Surrogate-model predictions

Within estimated HSE, palladium hopping between interstitial positions in polar orthorhombic HfO2 (charge state +2) is found to have a migration barrier of 2.33 eV.
Lutetium hopping between interstitial positions in zinc-blende ZnS (charge state +3) was studied in ML-predicted r²SCAN, where its migration barrier equals 1.42 eV.